Estimated by a model fitted to DFT

4H-SiC, Ag-on-C substitution adjacent to one Si atom in place of a host C atom | estimated HSE06 (remark: shallow levels aren't counted) | location of ε(+1/0) above the valence band edge 1.17 eV